Properties predicted by machine learning for materials that may not exist (not first-principles results):

At the ML-r2SCAN shifted to the HSE06 gap level, Ce2InK3S6 (space group C2/m, #12) shows a n at 589 nm of 2.1.